Q: What does ML-r2SCAN+rVV10 with HSE06 band edges give for the Ir (111)/MgF2 (110) (rutile type) interface?
A: The electron barrier is 3.59 eV.

Task: estimate the ML-r2SCAN+rVV10 with HSE06 band edges result for the Hf (0001)/C (001) (diamond structure) interface.
Answer: electron barrier 4.09 eV

Q: What does ML-r2SCAN+rVV10 with HSE06 band edges give for the Au (001)/Li2O (110) (antifluorite type) interface?
A: The electron barrier is 4.20 eV.

Q: What does ML-r2SCAN+rVV10 with HSE06 band edges give for RuAl(110) on AlPO4(10−12) (berlinite structure)?
A: The electron barrier is 2.86 eV.

Q: What does ML-r2SCAN+rVV10 with HSE06 band edges give for the CuZn (110)/LiCl (001) (rock salt type) interface?
A: The electron barrier is 4.37 eV.

Q: What does ML-r2SCAN+rVV10 with HSE06 band edges give for the Os (0001)/TiO2-terminated SrTiO3 (001) (cubic perovskite type) interface?
A: The electron barrier is 0.44 eV.

Q: What does ML-r2SCAN+rVV10 with HSE06 band edges give for the Ni (111)/CeO2 (110) (fluorite type) interface?
A: The electron barrier is 0.90 eV.

Q: What does ML-r2SCAN+rVV10 with HSE06 band edges give for the V (110)/Na2O (111) (antifluorite type) interface?
A: The electron barrier is 2.32 eV.